Wherever a method is named below, the value is a machine-learned estimate of what it would give, not a calculation or measurement. Some random noise has been added.

Applied to a layer of Os(0001) on a substrate of δ-MoN-type MoN(0001) with 0.77 ML of Cl sandwiched between them (remark: this method has passed no lab check, and failed one on pairs that react), ML-r2SCAN+rVV10 gives the separation energy per unit area (after relaxation, impurity kept on the side that minimizes the energy) as 1.93 J m⁻².
We consider Si-terminated X1 oxyorthosilicate-type La2SiO5(010) covered first with 1/2 ML of Cl and then with Ru(0001) (remark: this method failed a lab check: a work of adhesion's change between two substrates), for which the ML-r2SCAN+rVV10 relaxed film-substrate work of separation is 0.7 J m⁻².
If ML-r2SCAN+rVV10 is used for Bi(0001) on matlockite-type BiOCl(001) with Si at 0.71 monolayer coverage where the two meet (remark: this method failed a lab check: a work of adhesion's change between two substrates), the resulting relaxed film-substrate work of separation is about 0.2 J m⁻².
As for the interface between Rh(001) and A-type sesquioxide-type La2O3(0001) containing a sheet density of 6.5e14 Cl atoms per cm² (remark: this method failed a lab check: a work of adhesion's change between two substrates), the relaxed separation energy per unit area with ML-r2SCAN+rVV10 comes out at 0.7 J m⁻².
The ML-r2SCAN+rVV10 number for the work of separation (relaxed separated slabs minus the joined interface, per unit area, with the impurity on its preferred side) of an overlayer of In(101) on aluminium diboride-type MgB2(10-11) with 4.4 atoms of S per square nanometre at the buried interface (remark: this method has passed no lab check, and failed one on pairs that react) is about 1.0 J m⁻².
In this work, the separation energy per unit area (after relaxation, impurity kept on the side that minimizes the energy) for a film of Rh(001) on Ga2O3(11-20) (corundum type) with N at 0.45 monolayer coverage at the interface (remark: not checked against measurements) at the ML-r²SCAN level is about 0.21 J m⁻².
For Al(111) in contact with molybdenum disilicide-type MoSi2(001) across an interface containing 6.1e14 Mg atoms per square centimetre (remark: this method has passed no lab check, and failed one on pairs that react), the impurity-modified work of separation at the ML-r2SCAN+rVV10 level of theory is 1.6 J m⁻².
Using ML-r2SCAN+rVV10, we find that the relaxed work of separation for the Cu(001)/calcite-type MgCO3(10-14) junction incorporating 10.9 atoms/nm² of Ti (remark: this method failed a lab check: a work of adhesion's change between two substrates) is 2.38 J m⁻².
[ML-r²SCAN] The work of separation after relaxation for the Au(001)/delafossite-type PtCoO2(01-12) boundary decorated with Cr at 12.7 atoms per nm² (remark: not checked against measurements) is about 2.61 J m⁻².
[ML-r2SCAN+rVV10] The work of adhesion (energy per area to part the interface into relaxed surfaces, leaving the impurity where the energy is lower) for the Pd(001)/W-terminated CuAl2-type W2B(001) junction incorporating N at 6.5 atoms per nm² (remark: this method has passed no lab check, and failed one on pairs that react) is 3.03 J m⁻².
In the case of Rh(001)/X1 oxyorthosilicate-type La2SiO5(-101) with 9.7e14 atoms/cm² of C between film and substrate (remark: not checked against measurements), the relaxed interfacial work of separation from ML-r²SCAN is 0.5 J m⁻².
ML-r²SCAN | the Pd(001)/delafossite-type PdCoO2(01-12) interface with 11.6 atoms/nm² of S (remark: not checked against measurements) | interfacial work of separation (both surfaces relaxed, impurity retained by the one that binds it more strongly) | 0.65 J m⁻²
For reference, the ML-r²SCAN relaxed work of separation (impurity left on the energetically preferred surface) for the Co(0001)/rock salt-type TiN(110) junction incorporating 3.2 atoms/nm² of P (remark: not checked against measurements) is 3.1 J m⁻².
The predicted work of adhesion (energy per area to part the interface into relaxed surfaces, leaving the impurity where the energy is lower) for the RuAl(110)/orthorhombic perovskite-type YAlO3(100) stack with 2.6e14 N atoms per square centimetre between the layers (remark: not checked against measurements), using ML-r²SCAN, is 1.2 J m⁻².
In ML-r2SCAN+rVV10, the relaxed separation work associated with the Pd(001)/HfO2(111) (baddeleyite type) stack with 12.3 atoms of F per square nanometre between the layers (remark: this method failed a lab check: a work of adhesion's change between two substrates) is 1.7 J m⁻².
For the Sn(100)/B-terminated aluminium diboride-type ScB2(0001) boundary decorated with O at an areal density of 3.6 nm^-2 (remark: this method has passed no lab check, and failed one on pairs that react), ML-r2SCAN+rVV10 gives the work of adhesion (energy per area to part the interface into relaxed surfaces, leaving the impurity where the energy is lower) as 1.5 J m⁻².
ML-r2SCAN+rVV10 predicts the relaxed work of adhesion for Si3N4(0001) (β-silicon nitride type) covered first with Si at 0.71 monolayer coverage and then with Re(0001) (remark: this method failed its lab check) to be 3.20 J m⁻².
For the RuAl(110)/spinel-type MgAl2O4(001) stack with H impurities at 2.3e14 cm⁻² between the layers (remark: not checked against measurements), the relaxed interfacial work of separation expected from ML-r²SCAN is 0.5 J m⁻².
